Approximate values from a learned model for real and hypothetical materials (not simulated directly)

BaMg2As2(0001) on a La4O4Se3(100) substrate | ML-r2SCAN+rVV10 with HSE06 band edges | valence-band offset (BaMg2As2 minus La4O4Se3) 1.10 eV
BaZrN2(001) on a GaAs(110) substrate | ML-r2SCAN+rVV10 with HSE06 band edges | valence-band offset (BaZrN2 minus GaAs) 0.81 eV
P-3m1 TiS2(0001) on P3221 SiO2(01-11) | ML-r2SCAN+rVV10 with HSE06 band edges | valence-band offset (TiS2 minus SiO2) 3.57 eV
SnO2(110) on a B6O(01-12) substrate | ML-r2SCAN+rVV10 with HSE06 band edges | valence-band offset (SnO2 minus B6O) -2.14 eV